Within ML-r2SCAN, C in dilute solid solution in β-calcium metal is found to have a heat of solution with respect to the pure elemental solute of 1.10 eV.